Rough figures, taken from calculations and perturbed at random.

The short answer is that the approximate r2SCAN E_bind (> 0 is attractive) for Ga_Ti′ + Ga_Ti′ → (Ga_Ti-Ga_Ti)′′ for the Ga–Ga complex (Ga_Ti–Ga_Ti) in rutile (TiO2) (remark: sensitive to the host's soft mode; Ga_Ti–Ga_Ti can rearrange into a lower defect) is about 0.14 eV.
For the ZnTe(001)–AuAl2 interface (remark: this method failed a lab check: a barrier's change between two contacts on one III–V crystal; this method failed a lab check: a barrier's change between two nitrides or other such compounds on Si or Ge), the electron barrier height at the approximate r2SCAN with HSE06 band edges level of theory is 0.7 eV.
What does approximate HSE06 give for the E_bind (> 0 is attractive) for neutral defects of In on Ge's site next to interstitial F in diamond-cubic Ge (Fd-3m)? 1.05 eV.
The approximate HSE06 energy change on moving the impurity from bulk silicon to the interface for interstitial H at the Ge/Si(111) interface (sheet concentration of 1.95×10¹⁴ atoms/cm²) is -0.05 eV.
System: the vacancy–P complex (V_C–P_Si) in 3C-SiC (No. 216); functional: approximate r2SCAN; ε(+1/0) − Ev: about 2.1 eV.
At the approximate HSE06 level, the Ec − ε(+3/+2) for the vacancy–Cl complex (V_Al–Cl_O) in α-Al2O3 (remark: Cl_O–v_Al(+3) can rearrange into a lower defect; Cl_O–v_Al(+2) can rearrange into a lower defect; Cl_O–v_Al can rearrange into a lower defect) is about 7.47 eV.
